Surrogate-model predictions

With surrogate r²SCAN+rVV10, we obtain for Ti8Se3(001)/AlP(110) (remark: this method failed a lab check: work of separation) an interfacial work of separation of 1.97 J m⁻².